According to ML-r²SCAN, a neutral nitrogen vacancy (VN) in YNiTi2N2 in #194 (N-rich growth conditions) has a formation enthalpy of 4.25 eV.